Surrogate-model predictions

Crystal	Functional	Remark	Work of separation [J/m²]
Ba₃SnO(100) grown on Rb₂PtC₂(101̄0)	ML-r2SCAN+rVV10	this method failed a lab check: work of separation	0.62
Hf(0001) grown on Cs(110)	ML-r2SCAN+rVV10	-	0.84
YZn(110) grown on Ta₂O₅(100)	ML-r2SCAN+rVV10	this method failed a lab check: work of separation	1.77
Ti₃Al(0001) grown on Lu₂WO₆(100)	ML-r2SCAN+rVV10	this method failed a lab check: work of separation	1.84
ScB₁₂(110) grown on V₂C(110)	ML-r2SCAN+rVV10	-	6.72
FeB(110) grown on Sn(110)	ML-r2SCAN+rVV10	-	1.75
IrO₂(100) grown on CsCuO(110)	ML-r2SCAN+rVV10	this method failed a lab check: work of separation	0.97
Th(100) grown on Pa(110)	ML-r2SCAN+rVV10	-	2.46